Estimates from a network trained on simulations for known or invented materials (not first-principles results):

Calculations on a dilute Pd solute in Mn (space group Fm-3m, #225) with ML-r²SCAN yield an enthalpy of dissolution of the solute from its elemental form of -0.66 eV.
Calculations on a dilute Ni solute in Sb (space group R-3m) with ML-r2SCAN+rVV10 yield an enthalpy of dissolution of the solute from its elemental form of 0.98 eV.